Machine-learning estimates (not first-principles results):

Within ML-r²SCAN+rVV10, amorphous Ga2O3-MgO-SnO2 (39.9 mol% Ga2O3 and 16.8 mol% SnO2, balance MgO) (remark: a learned potential made the glass) is found to have a density of 4.91 g/cm³.
Within ML-r²SCAN, S in Cu at 700 K is found to have a free energy of segregation to grain boundaries of -0.96 eV.
the interface between V3Ti and amorphous SiO2 was studied in ML-r²SCAN (remark: a learned potential made the glass; this method failed a lab check), where its effective work function equals 3.83 eV.
Within ML-r²SCAN+rVV10 with HSE06 band edges, a BaHCl(001)/HfS2(0001) junction is found to have a valence offset (film less substrate) of 0.49 eV.
Ti3Cu4 on AlN(000-1) was studied in ML-r²SCAN with HSE06 band edges (remark: this method failed a lab check), where its electron barrier equals 1.67 eV.
NaBF4 (I-4) was studied in ML-HSE06, where its predicted band gap equals 10.36 eV.
an In6S7(101)/ZnGeN2(100) junction, lattice match 2 was studied in ML-r²SCAN+rVV10 with HSE06 band edges, where its valence offset (film less substrate) equals 1.53 eV.
Within ML-r²SCAN+rVV10, At2BiS2Sc (P3m1) is found to have a predicted band gap of 1.37 eV.